Surrogate-model predictions

Formula	Functional	Remark	Work of separation [J m⁻²]
film of cubic TiN(100) on monoclinic As2S3(010)	surrogate r²SCAN+rVV10	this method failed a lab check: work of separation	0.72
film of rhombohedral perovskite CsGeI3(11-20) on cubic Y3Al5O12(110)	surrogate r²SCAN+rVV10	-	0.52
film of cubic ScPt(111) on cubic Mg2Sn(111)	surrogate r²SCAN+rVV10	this method failed a lab check: work of separation	2.24
film of tetragonal Ti2N(110) on rhombohedral RbSmS2(0001)	surrogate r²SCAN+rVV10	this method failed a lab check: work of separation	1.35
film of tetragonal BiOCl(001) on tetragonal SrS2(112)	surrogate r²SCAN+rVV10	-	0.44
film of MgCu2-type ScNi2(100) on tetragonal TiSb2(110)	surrogate r²SCAN+rVV10	-	3
Cmcm NiB(010) on Fm-3m Ir2P(110)	surrogate r²SCAN+rVV10	-	3.36
Cu(001) in contact with Co2Si-type Ni2Si(210)	surrogate r²SCAN+rVV10	this method has passed no lab check, and failed one on pairs that react	3.36
Im-3m Nb(110) on F-43m InP(100)	surrogate r²SCAN+rVV10	this method failed a lab check: work of separation	3.15
film of trigonal Ni2In3(0001) on rhombohedral As(0001)	surrogate r²SCAN+rVV10	-	0.69
film of cubic LaCd(111) on rhombohedral Bi2GeTe4(0001)	surrogate r²SCAN+rVV10	this method failed a lab check: work of separation	2.13
film of cubic RuAl(100) on orthorhombic YGe(010)	surrogate r²SCAN+rVV10	-	3.97
film of tetragonal Ni3P(110) on pyrite-type PtAs2(110)	surrogate r²SCAN+rVV10	this method failed a lab check: work of separation	2.21
CuPd(110) in contact with Ti-terminated tetragonal perovskite-type PbTiO3(100)	surrogate r²SCAN+rVV10	this method failed a lab check: a work of adhesion's change between two substrates	1.35
Sc(0001) in contact with Zr-terminated orthorhombic perovskite-type SrZrO3(010)	surrogate r²SCAN+rVV10	this method failed a lab check: a work of adhesion's change between two substrates	1.85
Ni(001) in contact with Sn-terminated 211 MAX-type Zr2SnC(0001)	surrogate r²SCAN+rVV10	this method has passed no lab check, and failed one on pairs that react	3.73
RuAl(110) in contact with X2 oxyorthosilicate-type Y2SiO5(−111)	surrogate r²SCAN+rVV10	this method failed a lab check: a work of adhesion's change between two substrates	1.22
film of cubic TaN(100) on cubic MgPd(110)	surrogate r²SCAN+rVV10	-	2.05
Pm-3m ZrRu(100) on I4/mcm Hf2Si(001)	surrogate r²SCAN+rVV10	-	5.75
C2/m CuAl(11-2) on Pm-3m AuZn(110)	surrogate r²SCAN+rVV10	-	2.43
Pbcn V2C(110) on Fm-3m Au(110)	surrogate r²SCAN+rVV10	-	4.76
film of cubic NaBr(100) on tetragonal Ag2BaGeS4(110)	surrogate r²SCAN+rVV10	-	0.37
Fd-3m LiZn(100) on P63/mmc BaAgP(10-10)	surrogate r²SCAN+rVV10	this method failed a lab check: work of separation	1.16
Nb(110) in contact with B-terminated aluminium diboride-type TiB2(0001)	surrogate r²SCAN+rVV10	this method has passed no lab check, and failed one on pairs that react	6.96
film of A15 W(100) on full-Heusler Co2FeAl(100)	surrogate r²SCAN+rVV10	-	5.01
film of Cu3Au-type HfIr3(111) on monoclinic CoGe(100)	surrogate r²SCAN+rVV10	-	3.98
film of cubic TiN(100) on cubic ScAuSn(100)	surrogate r²SCAN+rVV10	this method failed a lab check: work of separation	1.12
film of M-LiTa3O8(110) on tetragonal K2PtCl4(001)	surrogate r²SCAN+rVV10	-	0.25
P6/mmm YSi2(11-20) on P-6m2 NbN(10-11)	surrogate r²SCAN+rVV10	-	2.88
Pm-3m YPd3(110) on P63/mmc InGaO3(11-20)	surrogate r²SCAN+rVV10	this method failed a lab check: work of separation	2.55
film of cubic BAs(100) on trigonal Li2ZrF6(10-10)	surrogate r²SCAN+rVV10	-	0.53
film of orthorhombic Nb2B3(010) on skutterudite IrAs3(110)	surrogate r²SCAN+rVV10	this method failed a lab check: work of separation	3.27